O3PrTm [Pnma] / ML-r²SCAN / zero point energy: 53.0 meV/atom
Fm-3m CaO(100) on P63/mmc MoTe2(0001) / ML-r2SCAN+rVV10 with HSE06 band edges / conduction offset (film less substrate): 3.72 eV